Surrogate-model predictions for real and hypothetical materials (not simulated directly).

crystal & symmetry & system & method & remark & result \\
\hline
Ca7La3Pt12 & P2/m & (10-4) surface & ML-r2SCAN & - & electron work function 3.13 eV \\
Nd6C3Te2 & C2/m & - & ML-r2SCAN & - & modulus of elasticity in shear 37.7 GPa \\
SiN$_2$ & P6$_3$/m, no. 176 & - & ML-r2SCAN & - & ion-clamped dielectric constant (r²SCAN) 4.52 \\
MgY/β-Ga$_2$O$_3$($\bar{2}$01) interface & - & - & ML-r2SCAN with HSE06 band edges & this method failed a lab check & φ$_{Bn}$ -0.27 eV \\